At the ML-r2SCAN+rVV10 level, CaPtAs2 [P6_3/mmc] shows a width of the photon-energy range with hyperbolic dispersion of 0.00 eV.
According to ML-DFT (r2SCAN), ZrWTi6 [P4/mmm] has a width of the photon-energy range with hyperbolic dispersion of 0.00 eV.